Learned estimates of DFT results for real and hypothetical materials:

Calculations on the junction between AlGaAs (Al content 43.75%) and AlAsP (P content 68.75%), pseudomorphic on GaAs(001) with ML-HSE06+SOC (remark: this method failed a lab check) yield a valence band discontinuity ΔE$_{v}$ (positive if higher in Al$_{0.4375}$Ga$_{0.5625}$As) of 0.6 eV.